Approximate values: calculated results with some random noise added.

With exchange and correlation described by approximate HSE06 hybrid DFT, the E<sub>b</sub> (positive means attraction) for neutral defects for Ti at the Hf position adjacent to the H interstitial (Ti<sub>Hf</sub>–H<sub>i</sub>) in m-hafnium dioxide is about 1.69 eV.
For the barrier height for holes going from the film to the substrate for P63/mmc LiO(10-10) on Cmcm SnSe(010), the approximate r²SCAN+rVV10 with HSE06 band edges value is -0.31 eV.
For an Au substitutional adjacent to a Ga substitutional (AuSi–GaSi) in silicon, the approximate HSE06 hybrid DFT E<sub>b</sub> (positive means attraction) for Fermi energy at the valence band edge is 1.75 eV.
For the E<sub>b</sub> (positive means attraction) for Fermi level at the host's own trapped hole's level for C at the O position adjacent to Y at the Zr position (CO–YZr) in HZO (Pc, #7, ordered alloy) (remark: C_O–Y_Zr(+5) has rearranged away from the named sites; C_O–Y_Zr(+5) may not be converged; the host may rearrange around C_O(+6); C_O(+6) may not be converged; the host may rearrange around Y_Zr(+1)), the approximate HSE06 hybrid DFT value is about 0.72 eV.
Density functional theory with approximate HSE06 + spin-orbit coupling puts the E<sub>seg</sub> relative to the bulk for the Sb-doped a-Ti<sub>0.50</sub>Si<sub>0.50</sub>/Si contact (wide sample 9, dopant on Si site 2 in plane 1, coordination: 1 Ti + 4 Si) at -1.0 eV.
The approximate r2SCAN meta-GGA data give the energy of segregation to the interface from within In<sub>0.5</sub>Al<sub>0.5</sub>P for Ge in place of Al, Ga or In at the interface of In0.5Al0.5P on In0.5Ga0.5P(001) (0.78×10¹⁴ per cm²) as -0.03 eV.
The approximate HSE06 hybrid DFT E<sub>b</sub> (positive means attraction) for Fermi energy at the valence band edge for Mg at the Zn position adjacent to Mg at the Zn position (MgZn–MgZn) in zinc(II) oxide is about 0.2 eV.
For B at the Mg position adjacent to Ga at the Mg position (BMg–GaMg) in magnesia, approximate HSE06 hybrid DFT gives the metastable transition level ε(+/2+) measured from the VBM as about 5.23 eV.
The electron injection barrier shift that approximate r²SCAN (VASP, relaxed) assigns to P for Ge in the film (site 3, with 1 Ti and 3 Ge as neighbours) at a contact of amorphous Ti0.50(Si,Ge)0.50 on Si0.5Ge0.5, sample 11 is about -0.07 eV.
In the approximate r²SCAN+rVV10 with HSE06 band edges description of PtTe2 on MoSeTe, the barrier height for electrons going from the bottom layer to the top layer is about -0.65 eV.
In the case of Hf at the In position adjacent to an O-site vacancy (HfIn–VO) in bixbyite indium sesquioxide, the energy of the lowest-lying structure found with net charge +3 and pair distance 4.98 Å, referenced to the closest pair from approximate r2SCAN meta-GGA is about -0.2 eV.
